Q: What does ML-r2SCAN give for Mg<sub>2</sub>TiIr<sub>2</sub>Rh<sub>15</sub> [#13]?
A: The percentage of solar radiation absorbed by an opaque slab is 23.2 %.

Task: estimate the ML-r2SCAN result for ZrTa<sub>2</sub>Ni<sub>3</sub> [#71].
Answer: percentage of solar radiation absorbed by an opaque slab 40.8 %

Task: estimate the ML-r2SCAN result for La<sub>8</sub>AgSn<sub>2</sub> [#12].
Answer: percentage of solar radiation absorbed by an opaque slab 39.0 %

Q: What does ML-r2SCAN give for LaZn2Ga2 [P4/nmm]?
A: The percentage of solar radiation absorbed by an opaque slab is 40.1 %.

Q: What does ML-r2SCAN give for Hf<sub>3</sub>Zr<sub>4</sub>GaB<sub>4</sub>Ru<sub>12</sub> [#186]?
A: The percentage of solar radiation absorbed by an opaque slab is 46.4 %.

Q: What does ML-r2SCAN give for Ti<sub>4</sub>VCu<sub>3</sub>O<sub>6</sub> [#156]?
A: The percentage of solar radiation absorbed by an opaque slab is 54.9 %.

Task: estimate the ML-r2SCAN result for Ca<sub>2</sub>YGe<sub>4</sub> [#71].
Answer: percentage of solar radiation absorbed by an opaque slab 51.7 %

Q: What does ML-r2SCAN give for Ni<sub>2</sub>Cd<sub>3</sub>Si [#227]?
A: The percentage of solar radiation absorbed by an opaque slab is 39.9 %.